Approximate values from a learned model (not simulated directly).

ML-r2SCAN gives the (2 0 -1) surface plane of Pd8NiPt2 intermetallic [C2/m] an electron work function of 4.91 eV. ML-r2SCAN+rVV10 with HSE06 band edges predicts that the point defect S_i in wurtz-stannite Cu2FeSiS4 (remark: further charges may be stable) has a (+/0) thermodynamic transition level above the valence band edge of 0.43 eV. ML-r2SCANh predicts that SrBi2O4 [C2/c] (remark: without LO-TO splitting) has a highest Γ-point phonon frequency of 641 1/cm. ML-r2SCAN predicts that the (100) surface of Ba2SnSe3F2 [Pnma] has a γ_surf of 0.39 J/m^2. ML-r2SCAN gives the (0 1 0) surface plane of barium palladium fluoride (BaPdF5) [C2/c] an ionisation energy of 7.06 eV. ML-r2SCAN+rVV10 predicts that hafnium vanadium sulfide (HfVS4) [C2/m] has an estimated band gap E_g of 0.00 eV. ML-r2SCAN+U predicts that PtAs3O9 [Pccn] has an electron effective mass m* of 3.4 m_e. ML-r2SCAN predicts that calcium gadolinium oxide (CaGd2O4) [Pnma] has a bulk elastic modulus of 112 GPa.